Estimates, from a fitted model

For each compound: ML-estimated highest Γ-point phonon frequency [cm⁻¹]; ML-estimated hardness [GPa]; ML-estimated volume per atom [Å³]; ML-estimated incompressibility [GPa]; ML-estimated formation enthalpy [eV/atom]
Mo0.01I0.99Cl [Cmcm] is 300 0.59 35.5 7.9 -0.22
Sr2PdO4 is 600 7.0 14.03 122 -2.14
tetragonal Sr2ClO4 [I4/mmm, tetragonal] is 840 2.32 16.30 52 -2.06
Er2Zr2O7 is 790 12.8 12.96 171 -3.84
MgH2SeO5 is 2600 3.39 10.55 47.9 -1.51
KAlN2C2 is 2100 2.90 18.26 28.7 -0.40
CaAlHSn is 1100 3.19 20.8 42.5 -0.44
Ca2Ni2H3C9O16 is 2500 3.32 12.30 41.2 -1.39
K3MnH5 is 1200 1.39 18.49 17.7 -0.25
Rb2Zn3(B4O7)4 is 1500 11.2 10.34 96 -2.62
WC6O6 is 2200 3.89 15.96 18.6 -0.76
NiS4Sb2 is 350 1.38 21.6 33.5 -0.37
vanadium(V) bromide (VBr5) is 380 0.79 30.9 9.5 -0.72
Ta2NiS4.75O0.25 is 480 4.09 19.13 69 -1.05
Sr3Tb2O5Cl2 is 580 3.53 18.43 78 -3.41
MnFeAsO is 480 4.57 13.65 82 -0.97
Dy3Co2Ni3 is 240 4.89 16.82 101 -0.33
Ag3PdCl5 is 300 0.59 22.7 31.5 -0.66
BaHf(SiS3)3 is 600 3.09 23.9 35.7 -1.29
Cs8CoTe3Cl22 is 310 0.85 31.6 13.1 -1.52
CuO3 is 920 3.96 11.78 29.9 -0.17
Eu2FeH6 is 1600 4.08 11.12 50.1 -0.59
Cs2PdP4H12C2O14 is 3000 1.88 12.42 18.3 -1.45
PbCuO3 is 630 3.67 13.09 54 -0.86